Properties predicted by machine learning (not simulated directly).

[ML-r2SCAN+rVV10 with HSE06 band edges] P-3m1 PtSe2(0001) on Cmc21 Ag5SbS4(110) (remark: this method failed a lab check): E_F − E_v at the interface = 0.86 eV
[ML-r2SCAN+rVV10 with HSE06 band edges] Pm-3m BaMoO3(100) on Pnma SrCaSi(100) (remark: this method failed a lab check): E_F − E_v at the interface = 0.16 eV
[ML-r2SCAN+rVV10 with HSE06 band edges] TaO2(110)/Nb2O5(100) stack (remark: this method failed a lab check): E_F − E_v at the interface = 3.78 eV
[ML-r2SCAN+rVV10 with HSE06 band edges] ScSi(010)/ZnSb2O6(100) stack (remark: this method failed a lab check): E_F − E_v at the interface = 3.29 eV
[ML-r2SCAN+rVV10 with HSE06 band edges] P6/mmm SrAg5(0001) on P-1 CaGe2O5(100) (remark: this method failed a lab check): E_F − E_v at the interface = 3.95 eV
[ML-r2SCAN+rVV10 with HSE06 band edges] Ru(10-10)/NbFeSb(100) stack (remark: this method failed a lab check): E_F − E_v at the interface = 0.69 eV
[ML-r2SCAN+rVV10 with HSE06 band edges] P6/mmm TaB2(0001) on Pnma Sn2S3(001) (remark: this method failed a lab check): E_F − E_v at the interface = 0.62 eV
[ML-r2SCAN+rVV10 with HSE06 band edges] CuTe(001)/LaYO3(001) stack (remark: this method failed a lab check): E_F − E_v at the interface = 1.43 eV
[ML-r2SCAN+rVV10 with HSE06 band edges] V2AlC(0001)/Lu2O3(110) stack (remark: this method failed a lab check): E_F − E_v at the interface = 4.30 eV
[ML-r2SCAN+rVV10 with HSE06 band edges] Hf(0001)/BaGeO3(001) stack (remark: this method failed a lab check): E_F − E_v at the interface = 5.15 eV
[ML-r2SCAN+rVV10 with HSE06 band edges] AlB2-type YSi2(11-20)/BaO(100) stack (remark: this method failed a lab check): E_F − E_v at the interface = 2.95 eV
[ML-r2SCAN+rVV10 with HSE06 band edges] ScGe2(010)/SiO2(101) [P4_12_12] stack (remark: this method failed a lab check): E_F − E_v at the interface = 5.01 eV
[ML-r2SCAN+rVV10 with HSE06 band edges] PtSn(10-10)/SnSe(010) [Cmcm] stack (remark: this method failed a lab check): E_F − E_v at the interface = 0.26 eV
[ML-r2SCAN+rVV10 with HSE06 band edges] TiN(100)/SnSe(010) [Cmcm] stack (remark: this method failed a lab check): E_F − E_v at the interface = 0.77 eV
[ML-r2SCAN+rVV10 with HSE06 band edges] Ta2AlC(0001)/ScAlN2(110) [wurtzite (10-10)] stack (remark: this method failed a lab check): E_F − E_v at the interface = 2.75 eV
[ML-r2SCAN+rVV10 with HSE06 band edges] Mo3B2(100)/CuAlS2(110) stack (remark: this method failed a lab check): E_F − E_v at the interface = 1.62 eV
[ML-r2SCAN+rVV10 with HSE06 band edges] NiS(02-21)/Zr3GeO8(001) stack (remark: this method failed a lab check): E_F − E_v at the interface = 3.82 eV
[ML-r2SCAN+rVV10 with HSE06 band edges] Cmcm TiSi2(001) on P-3m1 La2O3(01-11) (remark: this method failed a lab check): E_F − E_v at the interface = 3.51 eV
[ML-r2SCAN+rVV10 with HSE06 band edges] Fd-3m HfW2(100) on Pna21 ZnSiN2(010) (remark: this method failed a lab check): E_F − E_v at the interface = 2.88 eV
[ML-r2SCAN+rVV10 with HSE06 band edges] NiSi(001)/BiOBr(001) stack, fit 2 (remark: this method failed a lab check): E_F − E_v at the interface = 3.28 eV
[ML-r2SCAN+rVV10 with HSE06 band edges] Ba3SnO(110)/AgTcO4(001) stack (remark: this method failed a lab check): E_F − E_v at the interface = 2.28 eV
[ML-r2SCAN+rVV10 with HSE06 band edges] Hf5Ge3(10-10)/AlF3(10-14) stack (remark: this method failed a lab check): E_F − E_v at the interface = 7.77 eV
[ML-r2SCAN+rVV10 with HSE06 band edges] BaMoO3(110)/KNiF3(110) stack (remark: this method failed a lab check): E_F − E_v at the interface = 4.56 eV
[ML-r2SCAN+rVV10 with HSE06 band edges] PdTe(10-11)/trigonal Si3N4(10-10) stack (remark: this method failed a lab check): E_F − E_v at the interface = 1.68 eV